Values estimated by a neural network for real and hypothetical materials (not first-principles results).

BaCa₂Al₂Te₅S [P4₁, #76]; ML-r2SCAN+rVV10 shifted to the HSE06 gap; refractive index at long wavelengths: 2.54
CdNi₂O₆ [P3̄1m, #162]; ML-r2SCAN shifted to the HSE06 gap; refractive index at 589 nm (along c): 3.04